Machine-learning estimates for possibly hypothetical materials (not first-principles results).

ML-DFT (r2SCAN) run on crystalline Ti₃Zn on top of Al₂O₃, with 7 O/nm² at the interface (remark: a learned potential made the glass) finished: work per unit area to separate the interface without relaxation = 2.51 J/m2
ML-DFT (r2SCAN) run on crystalline MoScN₂ on top of ZrO₂ (remark: a learned potential made the glass) finished: work per unit area to separate the interface without relaxation = 2.20 J/m2
ML-DFT (r2SCAN) run on MnW on top of ZrO₂ (remark: a learned potential made the glass) finished: work per unit area to separate the interface without relaxation = 3.20 J/m2
ML-DFT (r2SCAN) run on LuTa on amorphous SiO2 (remark: a learned potential made the glass) finished: work per unit area to separate the interface without relaxation = 2.94 J/m2
ML-DFT (r2SCAN) run on crystalline NbW on top of HfSiO₄ (remark: a learned potential made the glass) finished: work per unit area to separate the interface without relaxation = 2.12 J/m2
ML-DFT (r2SCAN) run on WPb on top of HfO₂ (remark: a learned potential made the glass) finished: work per unit area to separate the interface without relaxation = 0.32 J/m2
ML-DFT (r2SCAN) run on In3Pt on amorphous ZrO2 with 4.5 O/nm² between them (remark: a learned potential made the glass) finished: work per unit area to separate the interface without relaxation = 2.66 J/m2
ML-DFT (r2SCAN) run on Fe₃Ca on top of Al₂O₃, with 4.5 O/nm² at the interface (remark: a learned potential made the glass) finished: work per unit area to separate the interface without relaxation = 2.35 J/m2
ML-DFT (r2SCAN) run on Rh₃Ni on top of ZrO₂ (remark: a learned potential made the glass) finished: work per unit area to separate the interface without relaxation = 1.80 J/m2
ML-DFT (r2SCAN) run on GaTi on amorphous HfO2 (remark: a learned potential made the glass) finished: work per unit area to separate the interface without relaxation = 2.26 J/m2
ML-DFT (r2SCAN) run on Al3Ta on amorphous HfO2 (remark: a learned potential made the glass) finished: work per unit area to separate the interface without relaxation = 2.01 J/m2
ML-DFT (r2SCAN) run on Mo₃Cu on top of Al₂O₃ (remark: a learned potential made the glass) finished: work per unit area to separate the interface without relaxation = 1.78 J/m2
ML-DFT (r2SCAN) run on crystalline WAlC₂ on top of HfSiO₄, with 7 O/nm² at the interface (remark: a learned potential made the glass) finished: work per unit area to separate the interface without relaxation = 1.71 J/m2
ML-DFT (r2SCAN) run on TiNb on top of SiO₂ (remark: a learned potential made the glass) finished: work per unit area to separate the interface without relaxation = 3.05 J/m2
ML-DFT (r2SCAN) run on Ru₃Pd on top of ZrO₂, with 2 O/nm² at the interface (remark: a learned potential made the glass) finished: work per unit area to separate the interface without relaxation = 2.09 J/m2
ML-DFT (r2SCAN) run on Hf₃Lu on top of ZrO₂, with 2 O/nm² at the interface (remark: a learned potential made the glass) finished: work per unit area to separate the interface without relaxation = 4.55 J/m2
ML-DFT (r2SCAN) run on Cu on top of SiO₂ (remark: a learned potential made the glass) finished: work per unit area to separate the interface without relaxation = 0.46 J/m2
ML-DFT (r2SCAN) run on crystalline Au3Ni on amorphous Al2O3 (remark: a learned potential made the glass) finished: work per unit area to separate the interface without relaxation = 0.72 J/m2
ML-DFT (r2SCAN) run on Ir3Zr on amorphous Al2O3 with 4.5 O/nm² between them (remark: a learned potential made the glass) finished: work per unit area to separate the interface without relaxation = 2.90 J/m2
ML-DFT (r2SCAN) run on NbSi₃ on top of ZrO₂ (remark: a learned potential made the glass) finished: work per unit area to separate the interface without relaxation = 1.74 J/m2
ML-DFT (r2SCAN) run on RuSc on top of ZrO₂ (remark: a learned potential made the glass) finished: work per unit area to separate the interface without relaxation = 4.21 J/m2
ML-DFT (r2SCAN) run on crystalline MoTaN₂ on top of HfO₂ (remark: a learned potential made the glass) finished: work per unit area to separate the interface without relaxation = 1.69 J/m2
ML-DFT (r2SCAN) run on Tl₃Ta on top of HfSiO₄ (remark: a learned potential made the glass) finished: work per unit area to separate the interface without relaxation = 0.29 J/m2
ML-DFT (r2SCAN) run on crystalline Pd₃Ir on top of ZrO₂ (remark: a learned potential made the glass) finished: work per unit area to separate the interface without relaxation = 1.29 J/m2
ML-DFT (r2SCAN) run on largely disordered RuSc on top of Al₂O₃, with 2 O/nm² at the interface (remark: a learned potential made the glass) finished: work per unit area to separate the interface without relaxation = 4.16 J/m2
ML-DFT (r2SCAN) run on largely disordered ScY on top of Al₂O₃, with 7 O/nm² at the interface (remark: a learned potential made the glass) finished: work per unit area to separate the interface without relaxation = 3.23 J/m2
ML-DFT (r2SCAN) run on Ba₃Au on top of HfO₂ (remark: a learned potential made the glass) finished: work per unit area to separate the interface without relaxation = 2.20 J/m2
ML-DFT (r2SCAN) run on crystalline HfN on top of HfO₂ (remark: a learned potential made the glass) finished: work per unit area to separate the interface without relaxation = 2.78 J/m2
ML-DFT (r2SCAN) run on crystalline HfIrC₂ on top of ZrO₂ (remark: a learned potential made the glass) finished: work per unit area to separate the interface without relaxation = 2.34 J/m2
ML-DFT (r2SCAN) run on SbY on top of Al₂O₃ (remark: a learned potential made the glass) finished: work per unit area to separate the interface without relaxation = 1.57 J/m2
ML-DFT (r2SCAN) run on crystalline Zn₃AlCu₄ on top of Al₂O₃ (remark: a learned potential made the glass) finished: work per unit area to separate the interface without relaxation = 1.02 J/m2
ML-DFT (r2SCAN) run on largely disordered Pb₃Cu on top of HfSiO₄, with 7 O/nm² at the interface (remark: a learned potential made the glass) finished: work per unit area to separate the interface without relaxation = 1.77 J/m2